Learned estimates of DFT results for possibly hypothetical materials (not first-principles results):

Calculations on Mg7MnGa2S6F10 (1 0 -1) in P-1 (from the bulk band edges) with ML-r2SCAN yield an ionization energy of 4.89 eV.